CuScP2Se6 [P-31c, #163]
functional: ML-r²SCAN+rVV10
predicted volume deformation potential of the minimum direct band gap: 1.01 eV